Estimates from a network trained on simulations for materials that may not exist (not first-principles results)

When Be3N (P6322) is calculated with ML-DFT-r2SCAN, the enthalpy of formation is -0.4 eV atom⁻¹.
When the In₀.₉₃₇₅Al₀.₀₆₂₅As₀.₈₇₅Sb₀.₁₂₅/In₀.₅Al₀.₅As interface on InAs(110) is calculated with ML-HSE06 + SOC (remark: this method failed a lab check), the VBO (In₀.₉₃₇₅Al₀.₀₆₂₅As₀.₈₇₅Sb₀.₁₂₅ − In₀.₅Al₀.₅As) is 0.3 eV.
When the AlGaN₂ (0001̄)–V interface is calculated with ML-r2SCAN with HSE06 band edges (remark: this method failed a lab check), the Schottky barrier Φn is 1.4 eV.
We ran ML-DFT-HSE06 on Ni on V's site in VO(AsO4) (P4/n) (remark: further charges may be stable) and found that its E(+1/0) - E_VBM is 0.7 eV.